TaNb10V3Cr4Mo (P3m1) / ML-r2SCAN / R(450 nm): 57.9 %
F$_9$FrZn$_3$ (P6/mmm) / ML-r2SCAN / R(450 nm): 18.4 %
N$_4$TaTi$_3$ (Pm$\bar{3}$m) / ML-r2SCAN / R(450 nm): 57.0 %
Ba$_2$PdSr (R3m) / ML-r²SCAN+rVV10 / R(450 nm): 37.4 %
In$_6$MgPd$_6$Sc$_2$ (P$\bar{3}$m1) / ML-r2SCAN / R(450 nm): 49.9 %
YAsC2 (Amm2) / ML-r2SCAN / R(450 nm): 33.9 %
BaCa$_2$Mg$_9$ (R$\bar{3}$m) / ML-r2SCAN / R(450 nm): 68.2 %
LaS$_2$Zr (R3m) / ML-r2SCAN / R(450 nm): 30.7 %
Bi$_{16}$In$_9$Pt$_4$Sn$_3$Sr$_8$ (P$\bar{3}$c1) / ML-r2SCAN / R(450 nm): 56.1 %
Ga$_6$PdZr$_5$ (Immm) / ML-r2SCAN / R(450 nm): 47.3 %
BCa$_2$Pd$_3$Pt$_3$ (Pmmn) / ML-r2SCAN / R(450 nm): 53.2 %
Ag$_3$Al$_3$HoY (P4$_2$/mmc) / ML-r2SCAN / R(450 nm): 50.1 %
LaMg$_2$PdRu (P4/mbm) / ML-r2SCAN / R(450 nm): 50.0 %
La7Mn15Si7Ni2Os14 (P4/mmm) / ML-r2SCAN / R(450 nm): 49.4 %
B$_2$CMo$_{18}$Y$_6$ (P2$_1$) / ML-r2SCAN / R(450 nm): 57.0 %
AgGe$_2$Sb (Cmcm) / ML-r2SCAN / R(450 nm): 58.7 %